Estimated by a model fitted to DFT

We ran ML-predicted HSE06 on Ga on the Si site next to an O_C substitution in 3C-SiC and found that its pair binding energy (Ga_Si(-1) + O_C(+2) → Ga_Si–O_C(+1)) is 1.81 eV.

When O on N's site next to Ta on B's site in BN (F-43m) is calculated with estimated HSE06, the fixed-charge binding energy (q = 0) is 2.56 eV.

When the Fe_Hf-Cu_i complex in monoclinic HfO2 (P21/c) is calculated with ML-HSE06 (remark: shallow levels aren't counted), the ε(+2/+1) referenced to the valence band edge is 0.81 eV.

When interstitial O next to interstitial vanadium (V, which isn't a vacancy) in α-quartz SiO2 (P3221) is calculated with estimated HSE (remark: shallow levels aren't counted), the E(0/+) - E_VBM is 3.99 eV.

When a nearest-neighbor pair of oxygen replacing an arsenic atom and a Ge_Ga substitution in zinc-blende GaAs is calculated with ML-estimated HSE06 (remark: shallow levels aren't counted), the ε(+2/0) referenced to the valence band edge is 0.33 eV.

We ran surrogate HSE06 on a single Li interstitial with Hf occupying one Ga site as its nearest neighbour in β-Ga2O3 and found that its binding energy (positive if they attract) (Hf_Ga(+1) + Li_i(+1) → Hf_Ga–Li_i(+2)) is -0.39 eV.

We ran surrogate HSE06 on the La_Al-Mo_Al complex in alpha-Al2O3 (R-3c) and found that its binding energy of the pair in charge state +2 is 0.34 eV.

When the 1NN complex of a single W atom replacing Ga with Zn at a site normally held by Ga in wurtzite GaN is calculated with ML-predicted HSE06 (remark: shallow levels aren't counted), the ε(+1/0) − E_V is 2.36 eV.

When interstitial Ta atoms, q = 0 in Cu2O (Pn-3m) (cuprite) is calculated with ML-predicted HSE06, the migration enthalpy is 0.75 eV.

When a V_Si vacancy next to an extra, interstitial Be atom in diamond cubic Si (Fd-3m) is calculated with ML-predicted HSE06, the binding energy (positive if they attract) (Fermi level at mid-gap) is 2.3 eV.

When the Cl_O-Lu_Zr complex in monoclinic ZrO2 (P21/c) is calculated with surrogate HSE06, the binding energy with pair and constituents neutral is 4.84 eV.

When the W_Zn substitutional defect next to Fe at a site normally held by In in crystalline InGaZnO4, with Ga and Zn ordered in rows is calculated with ML-predicted HSE06, the complex binding energy for total charge 0 is 0.48 eV.

When the Cl_i-H_i complex in hexagonal La2O3 (P-3m1) is calculated with ML-estimated HSE06 (remark: shallow levels aren't counted), the position of the +2/0 level above the VBM is 2.37 eV.

We ran ML-estimated HSE06 on Ca on Sc's site next to Ga on O's site in cubic Sc2O3 and found that its equilibrium binding energy at mid-gap is 1.18 eV.

We ran estimated HSE06 on substitutional O on the S site immediately neighbouring the Na_Zn substitutional defect in zinc-blende ZnS (F-43m) and found that its reaction energy gain for Na_Zn(-1) + O_S(+1) → Na_Zn–O_S(0) is 1.36 eV.

We ran surrogate HSE06 on a nearest-neighbor pair of a K interstitial and Sb in place of one Ge atom in germanium (remark: shallow levels aren't counted) and found that its energy of the +2/0 transition below the conduction band bottom is 0.09 eV.